ML estimates for real and hypothetical materials (not first-principles results):

[ML-r2SCAN+rVV10] amorphous Hf48Nb35La10Si7 oxide (remark: a learned potential made the glass): energy of formation = -3.36 eV/atom
[ML-r2SCAN] melt-quenched amorphous Si–Y–Ta–O–N (19.7 at.% Si, 9.8 at.% Y, 6.9 at.% Ta, 47.6 at.% O and 15.9 at.% N) (remark: a learned potential made the glass): ΔEf = -2.64 eV/atom
[ML-r2SCAN+rVV10] melt-quenched amorphous Hf–Si–Al–Zr–O (15.1 at.% Hf, 12 at.% Si, 5.5 at.% Al, 1.7 at.% Zr and 65.8 at.% O) (remark: a learned potential made the glass): density = 5.73 g cm⁻³
[ML-r2SCANh] Sr3UO6 [P21/c]: low-frequency dielectric constant = 14.5
[ML-r2SCAN+rVV10 with HSE06 band edges] Ba2MgAs2 [Cmc2_1, #36], substitutional Fe impurity at the Mg site (remark: further charges may be stable): donor level (+1/0) above Ev = 0.44 eV
[ML-r2SCAN, quasi-harmonic to first order] Y2Rh3GaSi4 [P-4m2, #115]: r2SCAN-calculated average linear thermal expansivity at T = 300 K = 9.8 ×10⁻⁶ K⁻¹
[ML-r2SCAN+rVV10] NaNd3InGeS8(001) surface [P-1, #2], from the bulk band edges (remark: 4f levels left out): ionization potential = 4.90 eV
[ML-r2SCAN with HSE06 band edges] film of NbB2 on GaN(000-1) (remark: this method failed a lab check): electron injection barrier = 0.94 eV
[ML-r2SCAN] Y2InSi [Amm2, #38]: plasma frequency ωp = 3.20 eV
[ML-r2SCAN+rVV10] LaIn3Se6 [P21/m]: conduction-band effective mass = 0.190 mₑ
[ML-r2SCAN+rVV10 with HSE06 band edges] monolayer ZrS3 supported on 1T-TaSe2 (remark: this method failed a lab check): electron injection barrier = 0.42 eV
[ML-r2SCAN] melt-quenched amorphous Zr–Al–Hf–O (15.4 at.% Zr, 15.4 at.% Al, 5 at.% Hf and 64.1 at.% O) (remark: a learned potential made the glass): static relative permittivity εr = 16.8
[ML-r2SCAN+U] AlZn4Ga3Ag4O12 [Pnma]: predicted band gap Eg = 1.09 eV
[ML-HSE06] Tl3VO4 [I-42m, #121]: ε∞ = 4.92
[ML-r2SCAN with HSE06 band edges] Li3CrV2O6 [C2/m, #12], Li vacancy (remark: further charges may be stable): donor level (+1/0) above Ev = 0.41 eV
[ML-r2SCAN+rVV10 with HSE06 band edges] NiAl(110)/WO3(001): electron injection barrier = 0.07 eV